Predictions of a model fitted to DFT for possibly hypothetical materials (not first-principles results).

## Hf3O3N2 in Cm, Mn(Hf) center
ML-HSE06 results
remark: further charges may be stable
transition level above valence band (+1/0): 0.3 eV